Surrogate-model predictions

formula, method, remark, work of separation [J/m²]
Hf(10-10)/Mo2GaC(0001), estimated r²SCAN+rVV10, -, 4.92
NbAs2(20-1)/Bi(0001), estimated r²SCAN+rVV10, -, 0.77
Co2MnGe(100)/MgAu(111), estimated r²SCAN+rVV10, -, 2.82
CuTe(001)/TiN(100), estimated r²SCAN+rVV10, -, 0.74
Ba2CaWO6(001)/SrHfO3(101), estimated r²SCAN+rVV10, -, 2.72
Ti2AlN(10-10)/NbRu(101), estimated r²SCAN+rVV10, -, 3.07
Ra(110)/rhombohedral LaAlO3(11-20), estimated r²SCAN+rVV10, this method failed a lab check: work of separation, 0.89
Cu2ZnGeSe4(101)/Na3AgO2(011), estimated r²SCAN+rVV10, -, 1.33
CaO(100)/NaBr(110), estimated r²SCAN+rVV10, -, 0.39
YCu5(10-10)/V2MoO8(010), estimated r²SCAN+rVV10, this method failed a lab check: work of separation, 3.75
TaAs2(10-1)/CoSn(0001), estimated r²SCAN+rVV10, -, 2.52
P4/mmm BaNb7O9(001) on R-3m CuAlO2(01-12), estimated r²SCAN+rVV10, this method failed a lab check: work of separation, 1.24
P4/mmm MnGa(001) on I-42d MgSiAs2(101), estimated r²SCAN+rVV10, this method failed a lab check: work of separation, 2.09
P6422 TaSi2(0001) on Pmmn RuB2(100), estimated r²SCAN+rVV10, -, 4.02
CsH(100)/Li3Sb(100), estimated r²SCAN+rVV10, -, 0.8
NbB2(10-11)/K2O(111), estimated r²SCAN+rVV10, this method failed a lab check: work of separation, 0.57
NiGe(101)/BaAgP(0001), estimated r²SCAN+rVV10, this method failed a lab check: work of separation, 1.02
Fm-3m Rb2Te(111) on Fm-3m Rb2PbCl6(111), estimated r²SCAN+rVV10, -, 0.42
t-HfO2(100)/cubic ZrO2(110), estimated r²SCAN+rVV10, -, 3.72
P4/nmm InBi(001) on Pm-3m ScPt3(100), estimated r²SCAN+rVV10, -, 2.63
Zr5Te6(10-10)/Nd2O2S(0001), estimated r²SCAN+rVV10, this method failed a lab check: work of separation, 0.82
Pnma PtSi(101) on P42/mnm TaO2(110), estimated r²SCAN+rVV10, -, 1.42
P63/mmc Zr(0001) on Fd-3m ScNi2(111), estimated r²SCAN+rVV10, -, 4.38
Y3Ge5(011)/Cr3C2(001), estimated r²SCAN+rVV10, -, 3.1